1L WS2 channel with a Si0.3Zr0.7O2 dielectric
functional: ML-r²SCAN with hybrid band edges
remark: a learned potential made the glass; this method failed a lab check
conduction-band offset ΔE_c (insulator relative to the semiconductor): 1.56 eV

GaSb channel with a Hf0.8Be0.2O1.8 dielectric
functional: ML-r²SCAN with hybrid band edges
remark: a learned potential made the glass; this method failed a lab check
conduction-band offset ΔE_c (insulator relative to the semiconductor): 2.46 eV

4H-SiC channel with a Ti0.8Ni0.2O1.8 dielectric
functional: ML-r²SCAN with hybrid band edges
remark: a learned potential made the glass; this method failed a lab check
conduction-band offset ΔE_c (insulator relative to the semiconductor): -0.34 eV

SiGe channel with an Al0.9Nb0.1O1.6 dielectric
functional: ML-r²SCAN with hybrid band edges
remark: a learned potential made the glass; this method failed a lab check
conduction-band offset ΔE_c (insulator relative to the semiconductor): 1.70 eV

4H-SiC channel with a Ti0.6Ca0.4O1.6 dielectric
functional: ML-r²SCAN with hybrid band edges
remark: a learned potential made the glass; this method failed a lab check
conduction-band offset ΔE_c (insulator relative to the semiconductor): -0.27 eV

4H-SiC channel with a Mg0.6Zr0.4O1.4 dielectric
functional: ML-r²SCAN with hybrid band edges
remark: a learned potential made the glass; this method failed a lab check
conduction-band offset ΔE_c (insulator relative to the semiconductor): 0.46 eV

SiGe3 channel with a Hf0.8Tm0.2O1.9 dielectric
functional: ML-r²SCAN with hybrid band edges
remark: a learned potential made the glass; this method failed a lab check; 4f levels left out
conduction-band offset ΔE_c (insulator relative to the semiconductor): 2.43 eV

4H-SiC channel with a Zr0.9Tb0.1O1.95 dielectric
functional: ML-r²SCAN with hybrid band edges
remark: a learned potential made the glass; this method failed a lab check; 4f levels left out
conduction-band offset ΔE_c (insulator relative to the semiconductor): 0.28 eV

InP channel with a Sc0.5Zr0.5O1.5N0.17 dielectric
functional: ML-r²SCAN with hybrid band edges
remark: a learned potential made the glass; this method failed a lab check
conduction-band offset ΔE_c (insulator relative to the semiconductor): 2.12 eV

Ga2AsP channel with a Si0.8Ta0.2O2.1 dielectric
functional: ML-r²SCAN with hybrid band edges
remark: a learned potential made the glass; this method failed a lab check
conduction-band offset ΔE_c (insulator relative to the semiconductor): 2.24 eV

amorphous Ti0.8Ga0.2O1.9 on monolayer MoS2
functional: ML-r²SCAN with hybrid band edges
remark: a learned potential made the glass; this method failed a lab check
conduction-band offset ΔE_c (insulator relative to the semiconductor): 0.60 eV

4H-SiC channel with a ScGaO3 dielectric
functional: ML-r²SCAN with hybrid band edges
remark: a learned potential made the glass; this method failed a lab check
conduction-band offset ΔE_c (insulator relative to the semiconductor): 0.01 eV

GaN channel with a Zr0.6Y0.4O1.8 dielectric
functional: ML-r²SCAN with hybrid band edges
remark: a learned potential made the glass; this method failed a lab check
conduction-band offset ΔE_c (insulator relative to the semiconductor): 1.43 eV

In2AsP channel with a Si0.8Al0.2O1.63N0.18 dielectric
functional: ML-r²SCAN with hybrid band edges
remark: a learned potential made the glass; this method failed a lab check
conduction-band offset ΔE_c (insulator relative to the semiconductor): 4.56 eV

4H-SiC channel with a Hf0.8Si0.2O1.9 dielectric
functional: ML-r²SCAN with hybrid band edges
remark: a learned potential made the glass; this method failed a lab check
conduction-band offset ΔE_c (insulator relative to the semiconductor): 1.22 eV

1L MoS2 channel with a Sm0.8Si0.2O1.6 dielectric
functional: ML-r²SCAN with hybrid band edges
remark: a learned potential made the glass; this method failed a lab check; 4f levels left out
conduction-band offset ΔE_c (insulator relative to the semiconductor): 3.42 eV

1L MoTe2 channel with a Nd0.6Sc0.4O1.29N0.14 dielectric
functional: ML-r²SCAN with hybrid band edges
remark: a learned potential made the glass; this method failed a lab check; 4f levels left out
conduction-band offset ΔE_c (insulator relative to the semiconductor): 2.70 eV

Si3Ge channel with a Sc0.9B0.1O1.5 dielectric
functional: ML-r²SCAN with hybrid band edges
remark: a learned potential made the glass; this method failed a lab check
conduction-band offset ΔE_c (insulator relative to the semiconductor): 1.96 eV

amorphous Al0.9Ta0.1O1.6 on Ge
functional: ML-r²SCAN with hybrid band edges
remark: a learned potential made the glass; this method failed a lab check
conduction-band offset ΔE_c (insulator relative to the semiconductor): 2.84 eV

amorphous Zr2Y2O7 on GaN
functional: ML-r²SCAN with hybrid band edges
remark: a learned potential made the glass; this method failed a lab check
conduction-band offset ΔE_c (insulator relative to the semiconductor): 1.46 eV

Ge7Sn channel with an Al0.9Hf0.1O1.55 dielectric
functional: ML-r²SCAN with hybrid band edges
remark: a learned potential made the glass; this method failed a lab check
conduction-band offset ΔE_c (insulator relative to the semiconductor): 3.23 eV

Ge channel with a Zr0.8Ce0.2O1.22N0.52 dielectric
functional: ML-r²SCAN with hybrid band edges
remark: a learned potential made the glass; this method failed a lab check
conduction-band offset ΔE_c (insulator relative to the semiconductor): 1.26 eV

Si channel with an Al0.6Ta0.4O1.38N0.35 dielectric
functional: ML-r²SCAN with hybrid band edges
remark: a learned potential made the glass; this method failed a lab check
conduction-band offset ΔE_c (insulator relative to the semiconductor): 0.65 eV

4H-SiC channel with a Ti0.3Zr0.7O2 dielectric
functional: ML-r²SCAN with hybrid band edges
remark: a learned potential made the glass; this method failed a lab check
conduction-band offset ΔE_c (insulator relative to the semiconductor): -0.04 eV